A fitted model's guesses for known or invented materials (not simulated directly).

Calculations on monolayer HfS2 contacted by V(110) with ML-r²SCAN+rVV10 with HSE06 band edges (remark: this method failed a lab check) yield an n-type Schottky barrier of 0.50 eV.
With ML-r²SCAN+rVV10 with HSE06 band edges, we obtain for monolayer phosphorene contacted by TaN(110) (remark: this method failed a lab check) an n-type Schottky barrier of 0.57 eV.
Calculations on monolayer SnSe contacted by Cu(110) with ML-r²SCAN+rVV10 with HSE06 band edges (remark: this method failed a lab check) yield an n-type Schottky barrier of 0.56 eV.
With ML-r²SCAN+rVV10 with HSE06 band edges, we obtain for monolayer WSi2N4 contacted by RuAl(110) (remark: this method failed a lab check) an n-type Schottky barrier of 1.25 eV.
With ML-r²SCAN+rVV10 with HSE06 band edges, we obtain for monolayer ZrS3 contacted by VS2 (remark: this method failed a lab check) an n-type Schottky barrier of 0.95 eV.
With ML-r²SCAN+rVV10 with HSE06 band edges, we obtain for monolayer α-In2Se3 (octahedral In down) contacted by CoSi2(111) (remark: this method failed a lab check) an n-type Schottky barrier of -0.38 eV.
Calculations on monolayer WSi2N4 contacted by NbC(100) with ML-r²SCAN+rVV10 with HSE06 band edges (remark: this method failed a lab check) yield an n-type Schottky barrier of 0.48 eV.
Calculations on monolayer phosphorene contacted by Ru(10-11) with ML-r²SCAN+rVV10 with HSE06 band edges (remark: this method failed a lab check) yield an n-type Schottky barrier of 0.55 eV.
With ML-r²SCAN+rVV10 with HSE06 band edges, we obtain for monolayer BiOCl contacted by Re(10-10) (remark: this method failed a lab check) an n-type Schottky barrier of -0.33 eV.
Calculations on monolayer PtSe2 contacted by Ga(010) with ML-r²SCAN+rVV10 with HSE06 band edges (remark: this method failed a lab check) yield an n-type Schottky barrier of 0.89 eV.
Calculations on monolayer phosphorene contacted by Tl(0001) with ML-r²SCAN+rVV10 with HSE06 band edges (remark: this method failed a lab check) yield an n-type Schottky barrier of 0.29 eV.
With ML-r²SCAN+rVV10 with HSE06 band edges, we obtain for monolayer SnS contacted by Cu(110) (remark: this method failed a lab check) an n-type Schottky barrier of 0.72 eV.
Calculations on monolayer MoSi2N4 contacted by AuAl2(111) with ML-r²SCAN+rVV10 with HSE06 band edges (remark: this method failed a lab check) yield an n-type Schottky barrier of 0.35 eV.
With ML-r²SCAN+rVV10 with HSE06 band edges, we obtain for monolayer SnS contacted by Mo(110) (remark: this method failed a lab check) an n-type Schottky barrier of 0.88 eV.
Calculations on monolayer SnSe contacted by ZrSiTe with ML-r²SCAN+rVV10 with HSE06 band edges (remark: this method failed a lab check) yield an n-type Schottky barrier of 1.42 eV.
With ML-r²SCAN+rVV10 with HSE06 band edges, we obtain for monolayer ZrS3 contacted by Tl(10-10) (remark: this method failed a lab check) an n-type Schottky barrier of 0.05 eV.